Machine-learning estimates, not calculations

Task: estimate the ML-predicted r2SCAN result for In on interstitial sites in charge state +1 in ZrSiO4 (zircon-type).
Answer: migration barrier 0.16 eV

Task: estimate the ML-HSE06 result for an extra Cu atom between lattice sites directly beside C substituting for O in HfZrO4 in Pc (an ordered alloy).
Answer: binding energy (positive if they attract) (C_O(-2) + Cu_i(-1) → C_O–Cu_i(-3)) 0.57 eV

Q: What does estimated HSE06 give for B occupying one Be site next to Fe occupying one Be site in wurtzite BeO?
A: The stabilization energy of the pair in B_Be(+1) + Fe_Be(-1) → B_Be–Fe_Be(0) is 1.26 eV.

Task: estimate the ML-HSE06 result for W on In's site next to interstitial Na in ZB InP (remark: shallow levels aren't counted).
Answer: ε(+1/0) referenced to the valence band edge 1.27 eV

Task: estimate the surrogate HSE06 result for Ga on Ca's site next to S on F's site in CaF2 in Fm-3m.
Answer: complex binding energy for total charge -2 0.71 eV

Q: What does estimated HSE06 give for an In atom occupying a Si site beside F substituting for Si in silicon?
A: The energy released by the reaction F_Si(+1) + In_Si(-1) → F_Si–In_Si(0) is 1.94 eV.

Task: estimate the estimated HSE06 result for Ga on Zn's site next to interstitial Be in wurtzite ZnO.
Answer: binding energy of the pair in charge state +1 -0.72 eV

Q: What does ML-predicted HSE06 give for K substituting for Sn and Si on the Sn sublattice on neighbouring sites in litharge-type SnO?
A: The reaction energy gain for K_Sn(-1) + Si_Sn(0) → K_Sn–Si_Sn(-1) is 0.32 eV.